Surrogate-model predictions

| Formula | Space group | Case | Theory | Result |
|---|---|---|---|---|
| Al2O3 | R-3c | Mn hopping via vacancies, corundum, on Al's site, paired with a vacancy of Al, charge +1 | ML-r2SCAN | migration barrier 2.94 eV |
| tetragonal ZrO2 | - | Ge interstitial carrying total charge +2 | estimated r2SCAN | energy barrier for diffusion (excluding formation) 1.8 eV |
| ZnS | F-43m | Co migration by the interstitial mechanism, zinc-blende, charge +3 | surrogate r2SCAN | hopping barrier for long-range diffusion 1.16 eV |
| SiC | F-43m | migration of interstitial F, 3C, charge +1 | estimated r2SCAN | migration enthalpy 2.4 eV |